Surrogate-model predictions

At the ML-r²SCAN+rVV10 level, the ScRh3(100) (Pm-3m)/TlBiTe2(0001) (R-3m) interface (remark: this method failed a lab check: work of separation) shows a separation work of 1.75 J/m2. According to ML-r²SCAN+rVV10, the Nb3Ge(110) (Pm-3n)/HoTl(110) (Pm-3m) interface has a separation work of 3.14 J/m2.